Properties predicted by machine learning for known or invented materials (not calculations):

| compound | space group | functional | reflectance (550 nm) [%] |
|---|---|---|---|
| Ba2Rh3Zr | R-3m, No. 166 | ML-r2SCAN meta-GGA | 48.0 |
| YPt2As2 | P4/nmm | ML-r2SCAN meta-GGA | 48.7 |
| TiZn3Si2Ni5Pt8N | Pmm2, No. 25 | ML-r2SCAN meta-GGA | 56.5 |
| SrRhPtGa2 | I-4m2, No. 119 | ML-r2SCAN meta-GGA | 56.6 |
| Y3Pd4P4 | Immm, No. 71 | ML-r2SCAN meta-GGA | 41.1 |
| Y3Mg9Rh2 | P2_1/c, No. 14 | ML-r2SCAN meta-GGA | 59.4 |
| Zr2Nb2Pt | I4/mmm | ML-r2SCAN meta-GGA | 62.5 |
| HoVMo6PdS10 | R-3, No. 148 | ML-r2SCAN meta-GGA | 41.7 |
| ScMn2Ga4 | I4/mmm, No. 139 | ML-r2SCAN meta-GGA | 50.1 |
| Cd2LuS3 | P-3m1 | ML-r2SCAN meta-GGA | 15.1 |
| Zn2FeRh2Au4 | P4mm | ML-r2SCAN meta-GGA | 61.0 |
| Sc2GaS | I-4m2, No. 119 | ML-r2SCAN meta-GGA | 49.0 |